Estimates from a network trained on simulations for possibly hypothetical materials (not simulated directly).

Crystal & Space group & System & Theory & Remark & Result \\
\hline
Pm$\bar{3}$m Ti$_{3}$InN (100)/Pnnm InS (010) interface & - & - & ML-r2SCAN+rVV10 with HSE06 band edges & this method failed a lab check & electron Schottky barrier 0.8 eV \\
Na$_{5}$SnC$_{12}$(BH$_{4}$)$_{2}$ & P2$_{1}$/m & - & ML-r2SCAN+rVV10 & - & formation energy from the elements -0.2 eV atom⁻¹ \\
Sn$_{4}$H$_{5}$IN$_{4}$O$_{2}$ & P$\bar{1}$ & - & ML-r2SCAN+rVV10 & - & modulus of rigidity 9 GPa \\
amorphous Sb30As10Se49S11 & - & - & ML-r2SCAN+rVV10 & a learned potential made the glass & mass density 4.9 g cm⁻³ \\
Ca3Ta2O8 & I41/a & O vacancy & ML-hybrid DFT (HSE06) & further charges may be stable & transition level ε(0/-1) measured from the VBM 5.3 eV \\
Mo(110) on BeAl2O4(101) (olivine structure) & - & - & ML-r2SCAN+rVV10 with HSE06 band edges & - & electron Schottky barrier 4.2 eV \\
VTiSi & P$\bar{6}$2m & - & ML-DFT (r2SCAN) & - & formation energy from the elements -0.7 eV atom⁻¹ \\
PdNi$_{7}$Ge$_{8}$(0001) surface & P$\bar{3}$ & - & ML-DFT (r2SCAN) & - & work function Φ 4.7 eV \\
Ti (0001)/B$_{2}$O$_{3}$ (01$\bar{1}$1) (trigonal boria type) & - & - & ML-r2SCAN+rVV10 & this method failed a lab check & ideal work of separation (W$_{sep}$) 1.6 J m⁻² \\
Ni4Si7P & P-43m & - & ML-DFT (PBEsol) & - & ρ(300 K) 11 μΩ-cm \\
Ir$_{2}$SnFe$_{16}$Ga & Fm$\bar{3}$m & - & ML-DFT (PBEsol) & - & ρ(300 K) 27 μΩ-cm \\
NdGaO3 & Pnma & - & ML-DFT (r2SCAN) & - & effective mass of a hole (m*$_{h}$) 2.5 m₀ \\
melt-quenched amorphous Se$_{0.61}$As$_{0.39}$ & - & - & ML-hybrid DFT (HSE06) & a learned potential made the glass & predicted band gap (tail states excluded) 2.2 eV \\
Im$\bar{3}$ IrP$_{3}$ (110) on top of P6$_{3}$/mmc MoTe$_{2}$ (0001) & - & - & ML-r2SCAN+rVV10 with HSE06 band edges & - & VBM of IrP$_{3}$ relative to MoTe$_{2}$ 1.2 eV \\
K$_{3}$NbSe$_{8}$ & I$\bar{4}$2m & - & ML-PBE0 & - & predicted E$_{g}$ 2.7 eV \\
amorphous Si-Al-P-O (cation ratio Si:Al:P = 65:32:3) & - & - & ML-DFT (r2SCAN) & a learned potential made the glass & static k value 4.7 \\
WVY$_{2}$O$_{6}$ & I4/mmm & - & ML-HSE06, on the structure from r2SCAN+U+rVV10 & - & high-frequency dielectric constant 5.4 \\
In(101) on Ti-ended TiB2(0001) (aluminium diboride structure) & - & - & ML-r2SCAN+rVV10 & this method failed a lab check & ideal work of separation (W$_{sep}$) 3.3 J m⁻² \\
SrNiC & P-1 & - & ML-DFT (r2SCAN) & - & ρ(300 K) 29 μΩ-cm \\
Cr$_{8}$Ni$_{7}$TeO$_{32}$ & P$\bar{1}$ & - & ML-r2SCAN+U & - & predicted E$_{g}$ 0.2 eV \\
Dy$_{2}$Zr$_{6}$Sb$_{6}$As$_{5}$Pd$_{3}$ & P$\bar{4}$3n & - & ML-PBEsol + SOC & - & ρ(300 K) 64 μΩ-cm \\
InCa$_{11}$P$_{9}$ & Amm2 & - & ML-r2SCAN+rVV10 & - & mean κ$_{lat}$ at 300 K with no phonon–isotope scattering (r2SCAN phonon BTE) 2.1 W/m-K \\
Y6Al2CN & Fm-3m & - & ML-DFT (r2SCAN) & - & formation energy from the elements -0.8 eV atom⁻¹ \\
amorphous Si55Y45 oxynitride with 27% N & - & - & ML-DFT (r2SCAN) & a learned potential made the glass & energy of formation per atom -2.8 eV atom⁻¹ \\